Estimated by a model fitted to DFT

We ran estimated r2SCAN+rVV10 on Fm$\bar{3}$m Pd(110) grown on Pnma TiSi(110) and found that its work of separation is 3.9 J/m². When R$\bar{3}$m RbHoO$_{2}$(0001) grown on I$\bar{4}$2d AgInSe$_{2}$(101) is calculated with estimated r2SCAN+rVV10, the work of separation is 0.4 J/m². We ran estimated r2SCAN+rVV10 on Ba(110)/Ti-terminated Ti$_{2}$SnC(0001) (remark: this method has passed no lab check, and failed one on pairs that react) and found that its work of separation is 1.8 J/m². We ran estimated r2SCAN+rVV10 on P63/mmc Zn(0001) on R-3m NaRhO2(0001) (remark: this method failed a lab check: work of separation) and found that its work of separation is 0.7 J/m². When Im-3m Fe(110) on C2/m In2Ge2O7(010) is calculated with estimated r2SCAN+rVV10 (remark: this method failed a lab check: work of separation), the work of separation is 1.7 J/m². We ran estimated r2SCAN+rVV10 on Pm$\bar{3}$m TbMg(100) grown on Pm$\bar{3}$m TbZn(100) and found that its work of separation is 2.4 J/m². When P63/mcm Sc5Ge3(10-11) on Ibam Ti6Ge5(011) is calculated with estimated r2SCAN+rVV10, the work of separation is 3.2 J/m². We ran estimated r2SCAN+rVV10 on Pm$\bar{3}$m YbPd(110) grown on F$\bar{4}$3m BeS(110) (remark: this method failed a lab check: work of separation) and found that its work of separation is 1.4 J/m². We ran estimated r2SCAN+rVV10 on Pm$\bar{3}$m ScPt$_{3}$(111) grown on Fm$\bar{3}$m Co$_{2}$MnGe(110) and found that its work of separation is 3.9 J/m². We ran estimated r2SCAN+rVV10 on Pt(111)/AlPO$_{4}$(10$\bar{1}$2) (remark: this method failed a lab check: a work of adhesion's change between two substrates) and found that its work of separation is 0.7 J/m². We ran estimated r2SCAN+rVV10 on P6/mmm ThNi$_{2}$(10$\bar{1}$0) grown on F$\bar{4}$3m CdS(110) (remark: this method failed a lab check: work of separation) and found that its work of separation is 2.1 J/m². When Pmmn Ag$_{3}$Sn(100) grown on C2/c Cu$_{6}$Sn$_{5}$(001) is calculated with estimated r2SCAN+rVV10, the work of separation is 1.7 J/m². When CuPd(110)/HfN(110) is calculated with estimated r2SCAN+rVV10 (remark: this method has passed no lab check, and failed one on pairs that react), the work of separation is 3.7 J/m². We ran estimated r2SCAN+rVV10 on Fm$\bar{3}$m La(111) grown on P6$_{3}$/m Si$_{3}$N$_{4}$(0001) (remark: this method failed a lab check: work of separation) and found that its work of separation is 3.6 J/m². We ran estimated r2SCAN+rVV10 on I4/mcm CoSn$_{2}$(101) grown on P6$_{3}$/mmc Dy(0001) and found that its work of separation is 2.6 J/m². We ran estimated r2SCAN+rVV10 on P4/mmm BaNb4O6(001) on P4/mmm CoPt(001) and found that its work of separation is 2 J/m².